ML-RPBE predicts that the Sc$_4$Si$_3$(100) surface in I$\bar{4}$3d has a N adsorption energy (RPBE) of -1.93 eV. ML-r²SCAN+rVV10 predicts that C$_{15}$H$_{14}$O$_4$ in P$\bar{1}$ has an estimated energy band gap of 2.81 eV. ML-r²SCAN+rVV10 predicts that F$_6$O$_{10}$OsSi$_3$W$_2$ in C2/c has an estimated energy band gap of 0.67 eV. ML-r²SCAN predicts that the Pt host with As solute at T = 900 K has a free energy change per solute atom on segregation from the bulk to grain boundaries of -0.65 eV. ML-HSE06 on a learned potential's paths gives Ge diffusion via vacancies in As$_2$Au$_4$Ge in R$\bar{3}$m (ion charge: 2, path: the easiest) a migration barrier of 1.11 eV. ML-RPBE predicts that the AlLa$_6$Te$_5$(01$\bar{1}$4) surface in P$\bar{3}$m1 has a H adsorption energy (RPBE) of -0.36 eV. ML-r²SCAN and HSE06 gives LAMOX in P$\bar{1}$ an ε$_s$ of 19.9. ML-r²SCAN predicts that the Er(IO$_3$)$_3$·2H$_2$O(11$\bar{1}$) surface in P$\bar{1}$ has a surface formation energy of 0.32 J m-2. ML-r²SCAN+rVV10 predicts that amorphous Si-Ba-Al-Zr-O (cation ratio Si:Ba:Al:Zr = 53:19:17:11) (remark: a learned potential made the glass) has a ΔE$_{form}$ of -3.19 eV per atom. ML-r²SCAN predicts that an amorphous SiO$_2$/HfO$_2$ gate stack with 75% Ti–25% Ra oxide dipole layer (remark: a learned potential made the glass; this method failed a lab check; the HfO2 is largely crystalline) has a Vth change of -0.479 V. ML-r²SCAN+D4 gives yttrium phosphide in P6$_3$mc a bulk modulus B$_0$ of 71 GPa. ML-r²SCAN gives amorphous gallium-germanium-selenium (24 at.% Ga, 37 at.% Ge and 39 at.% Se) (remark: a learned potential made the glass) an ε(0) of 17.9. ML-r²SCAN+rVV10 gives FO$_4$ReV in P$\bar{1}$ a bulk modulus B$_0$ of 138 GPa. ML-r²SCAN, quasi-harmonic to first order predicts that Fe$_6$NNi$_2$ in P4/mmm has a r²SCAN orientation-averaged coefficient of linear thermal expansion at 300 K of 11.2 ppm/°C. ML-r²SCAN+rVV10 gives AgRbSe$_3$U in Cmcm a conduction-band effective mass of 4.2 m0. ML-HSE06 + SOC gives the Zn$_{0.75}$Mg$_{0.25}$S$_{0.5}$Se$_{0.5}$/Ga$_{0.5625}$Al$_{0.4375}$As heterojunction, coherently strained to (001)-oriented GaAs (remark: this method failed a lab check) a conduction-band offset (second layer minus the first layer) of 0.27 eV. ML-r²SCAN predicts that As$_2$CsLuO$_7$ in C2 has a m$_h$* of 4.8 m0. ML-r²SCAN predicts that InAs (110) covered by Gd$_3$Si$_5$ has an interface energy E$_{int}$ of -0.14 J m-2. ML-r²SCAN predicts that amorphous SiO2/HfO2 with an oxide layer of 75% Yb and 25% Al (remark: a learned potential made the glass; this method failed a lab check; the HfO2 is largely crystalline) has a Vth change of -0.186 V. ML-r²SCAN predicts that CsBa3SiS3 in Pban has a shear modulus G of 15.4 GPa. ML-PBEsol gives GeTe$_5$Y$_6$ in P$\bar{3}$m1 a shear modulus G of 34.9 GPa. ML-r²SCAN+U predicts that V2Cl3F in C2/m (at 300 K) has an isotopically pure lattice thermal conductivity of 7.4 W/m·K. ML-r²SCAN with hybrid band edges gives amorphous In0.8Tm0.2O1.5 on GaAs (remark: a learned potential made the glass; this method failed a lab check; 4f levels left out) a conduction band offset (insulator relative to the semiconductor) of -0.90 eV. ML-r²SCAN+rVV10 gives bilayer CdF(OH) (remark: this method failed a lab check) a work of separation of 0.547 J m-2.